Approximate values from a learned model

compound, symmetry, case, functional, remark, result
a-Al-Si-Mg-O (cation ratio Al:Si:Mg = 43:29:28), -, -, ML-r2SCAN meta-GGA, a learned potential made the glass, estimated gap with tail states 4.14 eV
"amorphous germanium-silicon-sulfur (25 at.% Ge, 21 at.% Si and 54 at.% S)", -, -, an ML model of a learned potential, -, density 2.40 g/cm³
"(La,Nb)O_x-inserted amorphous SiO₂/HfO₂ (inserted cations: 50% La, 50% Nb)", -, -, ML-r2SCAN meta-GGA, a learned potential made the glass; this method failed a lab check; the HfO2 is largely crystalline, threshold shift -0.374 V
Li2CoFeAlS5, P1, (-212) surface, ML-r2SCAN+rVV10, -, ionization energy 5.51 eV
Ac3 Ge4 Mo1 N4, P-1, -, ML-HSE06 hybrid DFT, -, estimated band gap 0.00 eV
N4 Si1 Sr1 W1, P6₃, -, ML-r2SCAN meta-GGA, -, estimated band gap 3.23 eV
a-Nb-Ga-B-Sn-O (cation ratio Nb:Ga:B:Sn = 37:31:17:15), -, -, ML-r2SCAN meta-GGA, a learned potential made the glass, static dielectric constant 13.3
Cu1 H6 N8 O4 Ti6 (10-1), P2₁/c, from the bulk band edges, ML-HSE06 hybrid DFT, -, ionization energy 5.60 eV
"Si/GaAs heterojunction, strained to Si₀.₆₂₅Ge₀.₃₇₅ (001)", -, -, ML-HSE06 with spin–orbit coupling, this method failed a lab check, hole barrier from the first layer into the second -0.34 eV
CsPt2Se3, R-3m, Se on Pt's site, ML-HSE06 hybrid DFT, further charges may be stable, transition level above valence band (0/-1) 1.48 eV
Ru2TaGa, Fm-3m, (110) surface, ML-r2SCAN meta-GGA, -, surface energy 2.73 J/m2
As2 Ga3 Sb1, C222₁, -, ML-r2SCAN+rVV10, -, mean lattice thermal conductivity with one isotope of each element at 300 K by the Boltzmann equation in r2SCAN 22.0 W/(m K)
"BaHf₀.₂₅Sn₀.₇₅O₃/PbTiO₃ heterojunction, strained to NaSbO₃ (001)", -, -, an ML model of a dielectric-dependent hybrid with spin–orbit coupling, this method failed a lab check, hole barrier from the first layer into the second -1.75 eV
In(101)/KBr(110) interface, -, -, ML-r2SCAN+rVV10 with HSE06 band edges, -, electron barrier 2.18 eV
Ag4 O4 S1 W1, P2₁3, -, ML-HSE06 hybrid DFT, -, electronic permittivity 5.00
"amorphous antimony-tellurium-selenium (17 at.% Sb, 31 at.% Te and 52 at.% Se)", -, -, ML-r2SCAN+D3, a learned potential made the glass, estimated gap without tail states 1.00 eV
"amorphous gallium-tellurium-sulfur (36 at.% Ga, 51 at.% Te and 13 at.% S)", -, -, ML-r2SCAN+rVV10, a learned potential made the glass, Young's modulus 29.2 GPa
Ag3Sc on amorphous ZrO2, -, -, ML-r2SCAN meta-GGA, a learned potential made the glass; this method failed a lab check, effective work function 3.69 eV
"In₀.₄₃₇₅Ga₀.₅₆₂₅As/In₀.₉₃₇₅Al₀.₀₆₂₅P heterojunction, strained to GaAs (001)", -, -, ML-HSE06 with spin–orbit coupling, this method failed a lab check, electron barrier from the first layer into the second 0.28 eV
"BiAl₀.₇₅Ga₀.₂₅O₃/PbZr₀.₂₅Ge₀.₇₅O₃ heterojunction, strained to SrTiO₃ (001)", -, -, an ML model of a dielectric-dependent hybrid with spin–orbit coupling, this method failed a lab check, hole barrier from the first layer into the second -0.07 eV
K2 Se2 Sn1, Ibam, -, ML-r2SCAN meta-GGA, -, bulk modulus 16.4 GPa
I4mm Pb₂ZrTiO₆(110) [perovskite (100)]/P2₁ HfZrO₄(001) [ferroelectric hafnia (100)] junction, -, -, ML-r2SCAN+rVV10 with HSE06 band edges, -, valence offset (film less substrate) 1.31 eV
GdMn3Ta4O12, R-3, -, ML-r2SCAN+U, -, energy of formation -2.74 eV/atom
KTaO3/Ba0.5Pb0.5TiO3 on NdScO3(001), -, -, an ML model of a dielectric-dependent hybrid with spin–orbit coupling, this method failed a lab check, hole barrier from the first layer into the second -0.82 eV
Na3Sc2TiS6, C2/m, "S on Sc's site, in the growth that favours it most", ML-r2SCAN+rVV10 with HSE06 band edges, further charges may be stable, formation energy with Fermi level in mid gap 2.26 eV
Co2 F6 Mg1, P-31m, -, ML-r2SCAN+U, -, hole mass 20.8 m_e
ordered Ti₀.₅Zr₀.₅O₂ (11-1), P2/c, -, ML-r2SCAN meta-GGA, -, ionization energy 7.43 eV
1L-Bi₂Te₃/Pt₃Sn(111) interface, -, -, ML-r2SCAN+rVV10, -, unrelaxed work of separation 1.13 J/m²
Fm-3m Al(111)/P-42₁m BaS₃(100) junction, -, -, ML-r2SCAN+rVV10, this method failed a lab check, work of separation 1.45 J/m²
La1 P1 Pt2 Rh1 Sc3, Pbam, -, ML-r2SCAN meta-GGA, -, plasma frequency 2.70 eV
CaNi35Zn22P6, Cmmm, (001) surface, an ML model of the study of adsorption in HSE06 (starting from r2SCAN's structures), -, adsorption energy of S by HSE06 -1.95 eV
1L-BiOI/W(100) interface, -, -, ML-r2SCAN+rVV10, -, unrelaxed work of separation 1.19 J/m²